Estimates for ideal, clean interfaces

## film of trigonal CaZn2As2(0001) on orthorhombic BaZnOS(011)
ML-predicted r2SCAN+rVV10 results
work of separation per unit area: 0.84 J/m^2

## film of tetragonal WSi2(001) on orthorhombic Fe3Al2Si4(010)
ML-predicted r2SCAN+rVV10 results
work of separation per unit area: 2.95 J/m^2